Rough figures, taken from calculations and perturbed at random

| Compound | Symmetry | System | Theory | Remark | Result |
|---|---|---|---|---|---|
| InGaZnO4 | P2/m | N_O-V_Ga pair, an ordered alloy | approximate HSE06 | v_Ga can rearrange into a lower defect | complex binding energy for total charge -3 -0.52 eV |
| HfZrO4 | Pc | C_O-W_Hf pair, an ordered alloy | approximate HSE06 | the host may rearrange around C_O–W_Hf(+6); C_O–W_Hf(+6) may not be converged | +6/0 ionization level above the VBM 2.73 eV |
| wurtzite GaN | - | Fe_Ga-Li_i complex | approximate HSE06 | - | binding energy, neutral complex from neutral partners 1.28 eV |
| hexagonal BN | - | empty B lattice site with a single Be atom replacing B as its nearest neighbour | approximate HSE06 | Be_B–v_B(0) can rearrange into a lower defect; Be_B–v_B(0) has rearranged away from the named sites; Be_B–v_B can rearrange into a lower defect | ε(0/-1) above the valence band maximum 1.53 eV |
| β-Ga2O3 | - | complex of Ge replacing a Ga atom and a H interstitial | approximate HSE06 | - | charge-conserving binding energy for Ge_Ga(+1) + H_i(+1) + 2 e⁻ → Ge_Ga–H_i(0) 0.54 eV |
| m-ZrO2 | - | complex of Ta on the Zr site and the O vacancy | approximate HSE06 | - | (0/-1) level measured from the valence band maximum 4.87 eV |
| rutile GeO2 | P42/mnm | substitutional F on the O sublattice beside a F atom occupying an O site | approximate HSE06 | - | energy gain upon F_O(+1) + F_O(+1) → F_O–F_O(+2) -0.67 eV |
| β-Si3N4 | - | Hf_Si substitution next to Hf substituting for Si | approximate HSE06 | some electrons of Hf_Si–Hf_Si(-3) may be the host's own; some electrons of Hf_Si(-2) may be the host's own | complex binding energy, Hf_Si(-2) + Hf_Si(-1) → Hf_Si–Hf_Si(-3) -0.23 eV |